ML-r2SCAN+rVV10 predicts that the titanium(0001)/Mo-ended trimolybdenum silicide (110) interface (remark: this method failed a lab check) has an ideal work of separation (W_sep) of 4.91 J m⁻².
ML-r2SCAN+rVV10 with HSE06 band edges predicts that the CuPd(110)/indium tantalate (010) interface has an n-type barrier height of 2.20 eV.
ML-r2SCAN with hybrid band edges predicts that amorphous Tm0.8Ti0.2O1.37N0.15 on Si (remark: a learned potential made the glass; this method failed a lab check; 4f levels left out) has a conduction band offset (CBO, the insulator minus the semiconductor) of 1.33 eV.
ML-r2SCAN gives orthorhombic HK3O2(102) surface (#62) a surface energy of 0.28 J m⁻².
ML-HSEsol predicts that K2CrO3 (C2/c) has a ΔH_f of -1.98 eV per atom.
ML-r2SCAN gives cubic Pa-Fe-Sn-Pt compound PaFe2Sn9Pt (#220) a free-carrier plasma frequency of 1.94 eV.
ML-r2SCAN+rVV10 predicts that orthorhombic H8N3Na (#20) has a hole eff. mass of 5.9 m0.
ML-r2SCAN+rVV10 gives the (010) surface of MgGa2Sb2Te (Imm2) an ionization potential (IP) of 4.93 eV.
ML-HSE06 with spin–orbit coupling predicts that the GaAsP (P fraction 0.125)/indium arsenide heterojunction grown on GaAs0.6875Sb0.3125(001) (remark: this method failed a lab check) has a valence band step from the second layer to the first layer of -0.14 eV.
ML-r2SCAN+rVV10 gives Ge and Al on each other's sites in AlTl2CuGe2S7 (P4/nmm) (charge: 0) a defect formation energy E_form of a closely spaced antisite pair of 0.72 eV.
ML-r2SCAN predicts that rhombohedral tungsten tantalum gold carbide (WTa2Au2C2) (#166) has an estimated E_g of 0.00 eV.
ML-HSE06 gives orthorhombic GeO4V2(010) surface (#62) (from the bulk band edges) an ionization potential (IP) of 4.36 eV.
ML-r2SCAN+rVV10 predicts that amorphous Sr0.57Hf0.43O1.43 (remark: a learned potential made the glass) has an energy of formation of -3.46 eV per atom.
ML-r2SCAN+rVV10 predicts that amorphous As39B61 (2.605 g/cm3) (remark: a learned potential made the glass) has an energy of formation of 0.24 eV per atom.
ML-r2SCAN gives hexagonal Ba-Ni compound BaNi(10-12) surface (#194) a work function of 2.28 eV.
an ML model of a dielectric-dependent hybrid with spin–orbit coupling gives the barium titanate/Sr0.5Pb0.5SnO3 heterojunction grown on SrTiO3(001) (remark: this method failed a lab check) a valence band step from the second layer to the first layer of -0.30 eV.